Q: What does ML-r2SCAN+rVV10 give for the RhTe2/HfSe2 monolayer junction?
A: The rigid work of separation is 0.28 J/m².